{"formula": "monoclinic Gd(SH)S", "sg": "P2_1/c", "xc": "ML-r2SCAN", "static relative permittivity": 13.3}
{"formula": "CaNb2O6", "sg": "Pbam", "case": "(110) surface", "xc": "ML-r2SCAN+U", "surface energy per unit area [J/m2]": 0.93}